# Neural-network predictions for possibly hypothetical materials

When Y3Zn2Si4 in C2/m is calculated with ML-r²SCAN, the imaginary part of the interband dielectric function at 0.75 eV is 25.